These calculated values have been blurred a little, so none is exact

## GeO2 [P42/mnm], N migration by the interstitial mechanism, rutile, charge +1
approximate HSE06 results
migration barrier (in all three dimensions): 1.12 eV

## Al2O3 [C2/m], W atom at an interstitial site carrying total charge +2, θ-phase, unpaired electrons: 2
approximate r2SCAN results
diffusion barrier (along [0 1 0]): 1.16 eV

## CdTe [F-43m], Al_Cd-V_Cd pair with charge -1, zinc-blende
approximate r2SCAN results
rate-limiting migration barrier (in all three dimensions): 1.76 eV

## zinc-blende GaAs, +2 state of interstitial Be atoms
approximate r2SCAN results
migration barrier (in all three dimensions): 0.57 eV

## SnO2, Ag interstitial in the +2 charge state, rutile, unpaired electrons: 1
approximate r2SCAN results
long-range migration barrier (along [0 0 1]): 0.61 eV

## TiO2 [P42/mnm], migration of interstitial fluorine, rutile, charge +1
approximate r2SCAN results
remark: At the highest saddle the closed shell isn't the lowest electronic state
migration barrier (along [1 -1 0]): 2.39 eV

## bixbyite Sc2O3, substitutional Hf on the Sc sublattice diffusing with a Sc vacancy [-2]
approximate r2SCAN results
kinetic barrier to long-range diffusion (in all three dimensions): 3.39 eV

## ZnO [P63mc], interstitial P diffusion, wurtzite, charge +5
approximate r2SCAN results
remark: r2SCAN's barrier changed by +0.45 eV from the smaller supercell to the larger, so it may not be converged in the cell's size; In r2SCAN another form that isn't compact lies up to 0.2 eV below the one that the barrier counts from
diffusion barrier (in all three dimensions): 2.97 eV

## zinc-blende ZnS, F_int, q = -1
approximate r2SCAN results
migration barrier (in all three dimensions): 1.43 eV

## Y3Al5O12 [Ia-3d], mobile interstitial Na with charge +1, garnet
approximate r2SCAN results
migration barrier (along [1 -1 1]): 0.24 eV

## MgO [Fm-3m], Na migration by the vacancy mechanism, rock-salt, on Mg's site, paired with a vacancy of Mg, charge -3
approximate r2SCAN results
remark: The guest and the vacancy have formal charges of one sign, so they may repel, and be kept together only by the definition
diffusion barrier (in all three dimensions): 1.88 eV

## bulk 2H-MoS2, mobile interstitial B [-1]
approximate r2SCAN results
migration barrier (within the (0 0 1) plane): 1.54 eV

## bixbyite In2O3, S on the O site paired with a O vacancy in charge state +2
approximate r2SCAN results
diffusion barrier (in all three dimensions): 2.69 eV

## BAs [F-43m], interstitial S atom [0], zinc-blende
approximate r2SCAN results
migration barrier (in all three dimensions): 0.58 eV

## N2 O1 Si2 [Cmc2$_1$, orthorhombic], interstitial vanadium diffusion, orthorhombic, doubly positive, unpaired electrons: 3
approximate r2SCAN results
migration energy (E$_m$) parallel to [0 0 1]: 0.42 eV

## 4H-SiC, interstitial Ru atom carrying total charge +2
approximate r2SCAN results
migration enthalpy (within the (0 0 1) plane): 3.03 eV

## wurtzite AlN, -1 state of the Br interstitial
approximate HSE06 results
remark: r2SCAN's barrier changed by +0.30 eV from the smaller supercell to the larger, so it may not be converged in the cell's size
migration barrier (within the (0 0 1) plane): 1.15 eV

## Si [Fd-3m], Sn_i^+2, diamond-cubic
approximate HSE06 results
hopping barrier for long-range diffusion (in all three dimensions): 1.03 eV

## Ga2O3 [C2/m], Fe migration by the interstitial mechanism, β-phase, charge +2, unpaired electrons: 4
approximate r2SCAN results
diffusion barrier (along [0 1 0]): 0.35 eV

## diamond, Sb_C with a neighbouring V_C in the -1 charge state
approximate r2SCAN results
remark: r2SCAN's barrier changed by -0.91 eV from the smaller supercell to the larger, so it may not be converged in the cell's size
rate-limiting migration barrier (in all three dimensions): 10.31 eV

## TiN [Fm-3m], Re_Ti with a neighbouring V_Ti, rock-salt
approximate r2SCAN results
activation energy for migration (in all three dimensions): 4.33 eV

## CaF2 [Fm-3m], H migration by the interstitial mechanism, fluorite-type, charge -1
approximate HSE06 results
diffusion barrier (in all three dimensions): 0.89 eV

## GaN [P63mc], vacancy-mediated Zn diffusion, wurtzite, on Ga's site, paired with a vacancy of Ga, charge -4
approximate r2SCAN results
remark: The guest and the vacancy have formal charges of one sign, so they may repel, and be kept together only by the definition
migration barrier (within the (0 0 1) plane): 1.82 eV

## W [Im-3m], magnesium migration by the vacancy mechanism, bcc, on W's site, paired with a vacancy of W
approximate r2SCAN results
migration barrier (in all three dimensions): 1.94 eV